Estimates, from a fitted model

For each compound: ML-estimated tensile modulus [GPa]; ML-estimated volume per atom [Å³]; ML-estimated Debye θ [K]; ML-estimated incompressibility [GPa]
SiMo5P2 320, 14.14, 462, 253
Ga0.7Ti2.3 150, 16.54, 429, 113
K6Cl2Mo4O21 28, 16.73, 248, 22.7
HfCo6B2SbP 250, 11.46, 420, 200
C6V4Br7N3 32, 21.1, 207, 19.9
PdNbV 180, 15.32, 328, 204
H3Zr2Hf3N2 240, 12.20, 417, 168
ZnP8H6C5 19, 16.05, 247, 12.6
Sm2Sr0.95Ba0.05Al2O7 260, 11.62, 577, 168
Fe0.99Ni0.01 (Im-3m, #229) 200, 11.82, 464, 160
Co3Sb4Os 190, 17.40, 323, 141
Ir6Sn5 (C2/c, #15) 190, 18.23, 250, 175
Ba0.92Ni4Sb5.6Sn6.4 110, 23.1, 266, 85
Cs3Cr2Co3I15 16, 38.6, 110, 12.9
Rh0.85Pd0.15B 270, 10.14, 478, 260
H2N 17, 7.92, 340, 11.8
VTiMo 150, 15.51, 375, 175
Eu2Zr2S7 90, 22.0, 292, 76
PdMn2 150, 14.77, 338, 108
Co2W3C 350, 12.10, 383, 340
GaBMo 330, 11.91, 556, 223
Tb0.5Er0.5 62, 31.0, 174, 42.1
SrHf3Fe2Bi2O13 170, 12.89, 390, 141
Fm-3m ZrB0.0384C0.9216 400, 13.17, 705, 221